Machine-learning estimates, not calculations

Compound  Symmetry  System  Method  Remark  Result
alpha-quartz SiO2  -  one Cd atom in place of a host Si atom and the Al-on-Si substitution on neighbouring sites  ML-estimated HSE06  -  pair binding energy (Al_Si(0) + Cd_Si(+1) → Al_Si–Cd_Si(+1)) 1.17 eV
3C-SiC  -  complex of O at a Si site and a S_C substitution  surrogate HSE06  -  complex binding energy, O_Si(0) + S_C(+2) + e⁻ → O_Si–S_C(+1) 2.29 eV
ZnO  P63mc  Zr migration by the interstitial mechanism, wurtzite, charge +2  ML-predicted r2SCAN  -  migration energy 1.1 eV
rhombohedral LaAlO3  -  Mo on the Al site next to substitutional W on the Al sublattice  ML-estimated HSE06  shallow levels aren't counted  ε(-1/-2) measured down from the conduction band edge 0.26 eV
diamond  -  1NN complex of one Zn atom in place of a host C atom with one H atom in an interstitial position  ML-HSE06  -  binding energy evaluated at mid-gap 3.47 eV
zinc-blende BN  -  Ca on B's site next to Zr on B's site  surrogate HSE06  shallow levels aren't counted  +2/+1 level relative to the VBM 0.21 eV
zircon-type hafnium silicate  -  migration of the vanadium interstitial, q=+5  ML-HSE  -  migration barrier 1.28 eV
monoclinic ZrO2  P21/c  Sr occupying one Zr site with the Ba_Zr substitutional defect as its nearest neighbour  ML-predicted HSE06  shallow levels aren't counted  location of ε(0/-2) above the valence band edge 1.59 eV